Estimated by a model fitted to DFT

Task: estimate the surrogate HSE06 hybrid DFT result for interstitial C next to interstitial Li in monoclinic HfO2 in P21/c.
Answer: E_b for (C_i-Li_i)[-1] from C_i[-2] + Li_i[+1] (positive = bound) 1.14 eV